Neural-network predictions for real and hypothetical materials (not simulated directly).

We ran ML-r²SCAN+U on monoclinic As1 Ni1 O5 V1 (space group C2/c, no. 15) and found that its mean electron effective mass is 2.9 electron masses.
When LiAuI4 (space group P21/c) is calculated with ML-DFT-HSE06, the estimated band gap is 1.19 eV.
We ran ML-r²SCAN+rVV10 on orthorhombic CuSe2 (010) grown on InSe (0001) (P63/mmc), coincidence cell 2 (remark: this method failed a lab check) and found that its work of separation is 0.26 J/m².
When a-Si0.68Al0.26Sc0.06O1.29N0.36 is calculated with ML-DFT-r2SCAN (remark: a learned potential made the glass), the formation energy is -2.53 eV/atom.
We ran ML-DFT-r2SCAN on the PtGe2/4H-SiC (000-1) contact and found that its interface energy is 1.35 J/m².
We ran ML-r²SCAN+rVV10 on cubic In4 Pd1 Rh3 (space group Im-3m, no. 229) and found that its plasma frequency is 5.18 eV.
When the RuAl (110)/ML SnSe junction is calculated with ML-r²SCAN+rVV10, the unrelaxed work of separation is 2.73 J/m².
When interstitial H in Cu2GaAlO4 (space group P-3m1) is calculated with ML-r²SCAN with HSE06 band edges (remark: further charges may be stable), the transition level above valence band (0/-1) is 2.40 eV.
We ran ML-DFT-r2SCAN on a neutral Sn vacancy in hexagonal Cu1 Sn3 Zr5 (space group P63/mcm, no. 193) (under tin-rich conditions) and found that its formation energy is 3.93 eV.
We ran ML-DFT-r2SCAN on amorphous B55Mg20Hf20Si5 oxynitride with 68% N (remark: a learned potential made the glass) and found that its static dielectric constant is 10.8.
When amorphous Y73Sc14Si13 is calculated with ML-DFT-r2SCAN (remark: a learned potential made the glass), the density is 4.30 g/cm³.
When Hg vacancy hopping in orthorhombic Be1 Hg2 Te3 (space group Imm2, no. 44) (ion charge: 1, path: the easiest) is calculated with ML-HSE06 on a learned potential's paths, the migration barrier is 0.85 eV.
When amorphous Sn71P15Hf14 oxide is calculated with ML-DFT-r2SCAN (remark: a learned potential made the glass), the static dielectric constant is 13.2.
When the (0001) surface of CaSn(ScO3)2 (space group R-3) (from the bulk band edges) is calculated with ML-DFT-r2SCAN, the ionization potential is 4.63 eV.
We ran ML-DFT-r2SCAN on tetragonal ordered Zr0.5Ti0.5In (space group P4/mmm, no. 123) and found that its formation energy is -0.35 eV per atom.
We ran ML-r²SCAN+rVV10 on amorphous Hf46Ga33Au11Ge10 alloy (remark: a learned potential made the glass) and found that its formation energy is -0.37 eV/atom.
We ran an ML model of the study of a defect (r²SCAN, against HSE06's band edges) on Li incorporated on the Be sublattice in tetragonal Be1 Ca1 F4 (space group I41/amd, no. 141) (remark: further charges may be stable) and found that its defect's formation energy in mid-gap, under the growth that favours it is -1.17 eV.
We ran ML-r²SCAN+U on triclinic B6 Co3 Lu3 Mo2 O24 (space group P-1, no. 2) and found that its mean electron effective mass is 10.7 electron masses.
When hexagonal AlN (0001)A grown on tetragonal Sr2TiO4 (001), coincidence cell 2 is calculated with ML-r²SCAN+rVV10 (remark: this method failed a lab check), the work of separation is 2.24 J/m².
We ran ML-r²SCAN+D4 on monoclinic N24 Si17 Ti1 (space group Pm, no. 6) and found that its formation energy is -1.31 eV per atom.
When cubic Co2MnSn (100) grown on trigonal SnS2 (0001) is calculated with ML-r²SCAN+rVV10 (remark: this method failed a lab check), the work of separation is 2.66 J/m².
We ran ML-DFT-r2SCAN on amorphous Cu59Y22Si13Ti6 alloy (remark: a learned potential made the glass) and found that its formation energy is -0.24 eV/atom.
We ran ML-DFT-r2SCAN on amorphous SiO2/HfO2 with an oxide layer of 75% Ho and 25% Sc (remark: a learned potential made the glass; this method failed a lab check; the HfO2 is largely crystalline) and found that its threshold shift is -0.303 V.
We ran ML-DFT-r2SCAN on tetragonal Ag5 As4 Fe3 (space group P-42m, no. 111) and found that its estimated band gap is 0.00 eV.